Neural-network predictions for possibly hypothetical materials (not simulated directly)

formula  theory  remark  electron injection barrier [eV]
monolayer PtSe2 on 1T-TaSe2  ML-r2SCAN+rVV10 with HSE06 band edges  this method failed a lab check  0.86
monolayer PbI2 on PtTe  ML-r2SCAN+rVV10 with HSE06 band edges  this method failed a lab check  0.56
Ag(100)/1L-α-In₂Se₃ (octahedral In down)  ML-r2SCAN+rVV10 with HSE06 band edges  this method failed a lab check  -0.55
monolayer MoSi2N4 on Zn(0001)  ML-r2SCAN+rVV10 with HSE06 band edges  this method failed a lab check  0.35
Cu(111)/1L-MoS₂  ML-r2SCAN+rVV10 with HSE06 band edges  this method failed a lab check  0.50
VS₂/1L-SnS₂  ML-r2SCAN+rVV10 with HSE06 band edges  this method failed a lab check  0.61
monolayer ZrS2 on Ni(100)  ML-r2SCAN+rVV10 with HSE06 band edges  this method failed a lab check  0.54
In(001)/1L-MoTe₂  ML-r2SCAN+rVV10 with HSE06 band edges  this method failed a lab check  0.46
Pb(100)/1L-SnSe  ML-r2SCAN+rVV10 with HSE06 band edges  this method failed a lab check  0.65
monolayer WSi2N4 on In(101)  ML-r2SCAN+rVV10 with HSE06 band edges  this method failed a lab check  0.76
HfSiS/1L-PdS₂  ML-r2SCAN+rVV10 with HSE06 band edges  this method failed a lab check  0.76
ZrSiS/1L-ZrS₂  ML-r2SCAN+rVV10 with HSE06 band edges  this method failed a lab check  0.28
monolayer SnS on Pb(111)  ML-r2SCAN+rVV10 with HSE06 band edges  this method failed a lab check  0.77
Nb₂CS₂/1L-GaSe  ML-r2SCAN+rVV10 with HSE06 band edges  this method failed a lab check  2.23
monolayer Bi2Te3 on HfSiS  ML-r2SCAN+rVV10 with HSE06 band edges  this method failed a lab check  -0.31
monolayer HfSe2 on Au(100)  ML-r2SCAN+rVV10 with HSE06 band edges  this method failed a lab check  0.27
monolayer PdS2 on Sb(01-12)  ML-r2SCAN+rVV10 with HSE06 band edges  this method failed a lab check  0.48
TiSe₂/1L-WS₂  ML-r2SCAN+rVV10 with HSE06 band edges  this method failed a lab check  1.60
monolayer ZrS3 on Sn(100)  ML-r2SCAN+rVV10 with HSE06 band edges  this method failed a lab check  0.11
W(111)/1L-SnSe₂  ML-r2SCAN+rVV10 with HSE06 band edges  this method failed a lab check  0.34
monolayer WSi2N4 on ZrN(100)  ML-r2SCAN+rVV10 with HSE06 band edges  this method failed a lab check  -0.05
CoSi₂(111)/1L-ZrSe₂  ML-r2SCAN+rVV10 with HSE06 band edges  this method failed a lab check  0.30
Ir(111)/1L-SnSe  ML-r2SCAN+rVV10 with HSE06 band edges  this method failed a lab check  0.77
Cd(101̄0)/1L-α-In₂Se₃ (octahedral In down)  ML-r2SCAN+rVV10 with HSE06 band edges  this method failed a lab check  -0.53
Rh(111)/1L-ZrSe₂  ML-r2SCAN+rVV10 with HSE06 band edges  this method failed a lab check  0.41
ZrSiTe/1L-MoSe₂  ML-r2SCAN+rVV10 with HSE06 band edges  this method failed a lab check  1.16
Ta(111)/1L-HfSe₂  ML-r2SCAN+rVV10 with HSE06 band edges  this method failed a lab check  0.29
monolayer MoSi2N4 on ZrC(100)  ML-r2SCAN+rVV10 with HSE06 band edges  this method failed a lab check  0.18
Zn(0001)/1L-MoSe₂  ML-r2SCAN+rVV10 with HSE06 band edges  this method failed a lab check  0.57
monolayer MoSSe (S side down) on Ti(0001)  ML-r2SCAN+rVV10 with HSE06 band edges  this method failed a lab check  0.80
AuAl₂(111)/1L-PtSe₂  ML-r2SCAN+rVV10 with HSE06 band edges  this method failed a lab check  0.88
monolayer PdS2 on NiSi2(110)  ML-r2SCAN+rVV10 with HSE06 band edges  this method failed a lab check  0.68